Neural-network predictions for possibly hypothetical materials (not calculations).

| formula | space group | method | predicted Eg [eV] |
|---|---|---|---|
| Au5CoGa | P4/mmm, no. 123 | ML-DFT-r2SCAN | 0.00 |